compound; space group; system; functional; remark; result
GaGeNaSe4; I-4, #82; -; ML-r2SCAN+rVV10; -; direction-averaged phonon thermal conductivity of the isotopically pure crystal at 300 K from the Boltzmann transport equation with r2SCAN 1.22 W/(m K)
amorphous Ti-Ta-Zr (25 at.% Ta and 15 at.% Zr, balance Ti); -; -; ML-DFT-r2SCAN; a learned potential made the glass; formation energy E_f 0.16 eV per atom
amorphous magnesium yttrium titanium oxide (Y/(Mg+Y+Ti) = 0.36, Ti/(Mg+Y+Ti) = 0.02); -; -; ML-DFT-r2SCAN; a learned potential made the glass; estimated Eg (with band tails) 3.63 eV
amorphous lanthanum strontium oxide (Sr/(La+Sr) = 0.37); -; -; ML-DFT-r2SCAN; a learned potential made the glass; εs 20.7
β-(AlxGa1−x)2O3 (x = 0.625)/β-Ga2O3 grown on β-Al0.25In0.25Ga1.5O3(−201); -; -; an ML model of a dielectric-dependent hybrid + SOC; this method failed a lab check; valence band step from β-Ga2O3 to β-Al1.25Ga0.75O3 -0.24 eV
Be3Co2Ni6ZnZr4; F-43m, #216; -; ML-DFT-r2SCAN; -; bulk modulus 159 GPa
amorphous silicon aluminum magnesium oxide (Al/(Si+Al+Mg) = 0.21, Mg/(Si+Al+Mg) = 0.04); -; -; ML-r2SCAN+rVV10; a learned potential made the glass; mass density (ρ) 2.35 g/cm3
K6MoN4; P63mc, #186; -; ML-r2SCAN+rVV10; -; hole effective mass mh* 6.8 m₀
AlAs1−xPx (x = 0.875)/AlAs grown on GaAs(001); -; -; ML-HSE06 + SOC; this method failed a lab check; conduction band step from AlAs0.125P0.875 to AlAs 0.40 eV
C4Ca5K2Sb2; Fdd2, #43; -; ML-r2SCAN+rVV10; -; hole effective mass mh* 1.12 m₀
TaHf2N3; C2/m; neutral N vacancy, N-rich; ML-DFT-r2SCAN; -; formation enthalpy 2.56 eV
Ir11Nb4ScTi2 (11-1); C2/m, #12; -; ML-DFT-r2SCAN; -; vacuum work function 4.27 eV
InPd(SeH)Te2·2H2O; Cm, #8; -; ML-optB86b-vdW; -; E_f -0.65 eV per atom
Al4CO8; C2/m, #12; oxygen-site vacancy (V_O), under the most favorable growth conditions for the defect; ML-r2SCAN with HSE06 band edges; further charges may be stable; ΔHf (EF = E_VBM + Eg/2) 3.26 eV
C6H8Mn3O10P2; P21/c, #14; -; ML-r2SCAN+rVV10; -; average electron effective mass 7.5 m₀
Al12In6Ni4YbZn14; Cm, #8; -; ML-DFT-r2SCAN; -; E_f -0.18 eV per atom